Surrogate-model predictions

| formula | functional | remark | work of separation [J/m²] |
|---|---|---|---|
| Ta$_{3}$AlC$_{2}$(0001)/Sm$_{2}$O$_{2}$S(0001) stack | ML-estimated r2SCAN+rVV10 | this method failed a lab check: work of separation | 2.7 |
| Ni$_{3}$Sn$_{4}$(100)/tetragonal YSi$_{2}$(101) stack | ML-estimated r2SCAN+rVV10 | - | 2.9 |
| Co$_{2}$Si(001)/cubic CdSe(110) stack | ML-estimated r2SCAN+rVV10 | this method failed a lab check: work of separation | 1.6 |
| TiW(100) [bcc (100)]/ZrCoBi(100) stack | ML-estimated r2SCAN+rVV10 | this method failed a lab check: work of separation | 3.3 |
| Pm-3m TiRu(110) on P63/mmc Nb2GaC(0001) | ML-estimated r2SCAN+rVV10 | - | 5.2 |
| RuAl(110) on MoO2(010) (tugarinovite structure) | ML-estimated r2SCAN+rVV10 | this method has passed no lab check, and failed one on pairs that react | 2.6 |
| Fm-3m K2PdCl6(110) on Fd-3m ZnAl2S4(110) | ML-estimated r2SCAN+rVV10 | - | 0.3 |
| Sr$_{2}$PdO$_{3}$(001)/CaO(100) stack | ML-estimated r2SCAN+rVV10 | - | 1.1 |
| SrRuO$_{3}$(010)/NbSb$_{2}$(001) stack | ML-estimated r2SCAN+rVV10 | - | 3.5 |
| InGaN$_{2}$(100) [wurtzite (11-20)]/ZnSe(100) stack | ML-estimated r2SCAN+rVV10 | - | 1.6 |
| SrS(100)/AgBr(100) stack | ML-estimated r2SCAN+rVV10 | - | 1 |
| I4/mmm Li2CN2(101) on P42/nmc ZrO2(101) | ML-estimated r2SCAN+rVV10 | - | 0.8 |
| NbRuSb(100)/Ca$_{4}$P$_{2}$O(001) stack | ML-estimated r2SCAN+rVV10 | - | 1.7 |
| MgSe(100)/Ba$_{2}$BiSbO$_{6}$(01-12) stack | ML-estimated r2SCAN+rVV10 | - | 0.7 |
| Fm-3m VH2(111) on Cmc21 WP2(021) | ML-estimated r2SCAN+rVV10 | - | 1.5 |
| Cu2ZnGeS4(001)/BaSe(100) interface | ML-estimated r2SCAN+rVV10 | - | 0.6 |
| Nb$_{3}$B$_{2}$(110)/Zr(0001) stack | ML-estimated r2SCAN+rVV10 | - | 5.1 |
| YB$_{12}$(110)/HfSi(110) stack | ML-estimated r2SCAN+rVV10 | - | 4 |
| Pt$_{3}$Sn(111) in contact with PbWO$_{4}$(001) (scheelite type) | ML-estimated r2SCAN+rVV10 | this method failed a lab check: a work of adhesion's change between two substrates | 0.7 |
| Cd(10-11)/ScAl$_{3}$(100) stack | ML-estimated r2SCAN+rVV10 | - | 1.7 |
| Pnma CoB(210) on F-43m ZnSe(100) | ML-estimated r2SCAN+rVV10 | this method failed a lab check: work of separation | 1.2 |
| Y$_{5}$Ge$_{3}$(10-10)/PbSe(110) stack | ML-estimated r2SCAN+rVV10 | this method failed a lab check: work of separation | 2 |
| Ta$_{2}$C(0001)/NbIr$_{3}$(111) stack | ML-estimated r2SCAN+rVV10 | - | 6.1 |
| Pm-3m FeNi3(110) on Im-3m Fe(110) | ML-estimated r2SCAN+rVV10 | - | 4.6 |